Estimated by a model fitted to DFT

* monoclinic HfO2, first-neighbour pair formed by the C interstitial and one S atom in place of a host O atom: ML-HSE06 energy lowering upon pairing, S_O(0) + C_i(+2) → S_O–C_i(+2) 1.04 eV
* wurtzite GaN, complex of a F_i interstitial and an O_i interstitial: estimated HSE06 pair binding energy at total charge -3 -0.23 eV
* alpha-Al2O3 in R-3c, barium replacing an aluminum atom next to iron in place of one aluminum atom: ML-estimated HSE06 pair binding energy at total charge 0 0.92 eV
* quartz (SiO2) in P3221, substitutional Be on the Si sublattice beside B in place of one Si atom: ML-estimated HSE06 binding energy evaluated at the valence band's top 1.32 eV
* β-Ga2O3, S on O's site next to Sc on Ga's site: surrogate HSE06 E_B (neutral) -0.31 eV
* 3C-SiC, nearest-neighbour pair of the Sn_Si substitutional defect and an empty C lattice site: estimated HSE06 binding energy (positive if they attract) (Sn_Si(0) + v_C(+1) → Sn_Si–v_C(+1)) 1.46 eV
* silicon, Ni_Si-F_i complex: surrogate HSE06 binding energy of the neutral pair 1.53 eV
* zinc-blende GaAs in F-43m, nearest-neighbour configuration of an extra Li atom between lattice sites and the O interstitial: ML-estimated HSE06 energy lowering upon pairing, Li_i(+1) + O_i(0) → Li_i–O_i(+1) 0.26 eV